| Compound | Method | Remark | CBO (Y0.6Hf0.4O1.7 − WSe2) [eV] |
|---|---|---|---|
| a-Y0.6Hf0.4O1.7/monolayer WSe2 interface | ML-r2SCAN with hybrid band edges | a learned potential made the glass; this method failed a lab check | 2.5 |